Output of a DFT surrogate for possibly hypothetical materials

| Formula | Space group | Case | Functional | Remark | Result |
|---|---|---|---|---|---|
| In0.5625Ga0.4375As0.125P0.875–Al0.75Ga0.25As0.6875Sb0.3125 heterointerface, coherently strained to (001)-oriented InP | - | - | ML-HSE06 + spin-orbit coupling | this method failed a lab check | electron barrier from the first layer into the second 0.49 eV |
| W2B on top of InGaP2 (001) | - | - | ML-r²SCAN | - | interface energy 1.50 J/m² |
| tin molybdenum oxide (SnMo5O8) | P21/c | - | ML-r2SCAN+U and HSE06 | - | static dielectric constant 23.8 |
| MoLaO4F | P21/c | F vacancy defect (Vac_F) | ML-DD-RSH-CAM | further charges may be stable | transition level above valence band (0/-1) 6.82 eV |
| Hf6C5S(131) surface | C2/m | - | ML-r²SCAN | - | surface energy 1.66 J/m² |
| Li3PO4 | Pmn21 | S-for-O substitution (S_O) | ML-HSE06 | further charges may be stable | transition level above valence band (0/-1) 7.34 eV |
| Ba3YN3 | P63/m | (0001) surface, from the bulk band edges | ML-HSE06 | - | ionization energy 2.63 eV |
| AlCu2BS4 | I-4 | N-for-S substitution (N_S) | ML-DD-RSH-CAM | further charges may be stable | transition level above valence band (0/-1) 1.25 eV |
| TmN (100) covered by cubic C (100) | - | - | ML-r2SCAN+rVV10 with HSE06 band edges | 4f levels left out | valence offset (film less substrate) -0.90 eV |
| TiSi2 (001) (Fddd) deposited on CaSc2O4 (001) | - | - | ML-r2SCAN+rVV10 with HSE06 band edges | this method failed a lab check | electron barrier 1.24 eV |
| melt-quenched amorphous In–Hf–O–N (39.2 at.% In, 4.4 at.% Hf, 34.4 at.% O and 22 at.% N) | - | - | ML-r2SCAN+rVV10 | a learned potential made the glass | formation energy -1.34 eV/atom |
| potassium cadmium fluoride (K4CdF6) | R-3c | Y-for-K substitution (Y_K) | ML-HSE06 | further charges may be stable | transition level above valence band (+1/0) 5.64 eV |